Rough figures, taken from calculations and perturbed at random

Formula; Symmetry; System; Theory; Remark; Result
4H-SiC; P63mc; Mg on Si's site next to O on C's site; approximate DFT-HSE06; -; binding energy of the complex (energy released on pairing) for Mg_Si^{-} + O_C^{2+} → (Mg_Si–O_C)^{+} 2.64 eV
wurtzite AlN; -; (Ga_Al + Ga_Al) complex; approximate DFT-HSE06; -; binding energy of the complex (energy released on pairing) for Ga_Al^{0} + Ga_Al^{0} → (Ga_Al–Ga_Al)^{0} -0.07 eV
monoclinic ZrO2; P21/c; Ge on Zr's site next to Ti on Zr's site; approximate DFT-HSE06; "the host may rearrange around Ge_Zr–Ti_Zr(+2); the host may rearrange around Ti_Zr(+2)"; binding energy of the complex (energy released on pairing) for Fermi level at the host's own trapped hole's level 0.27 eV
wurtzite BeO; -; B_Be; approximate DFT-HSE06; -; (−/+) thermodynamic transition level above the valence band edge 7.53 eV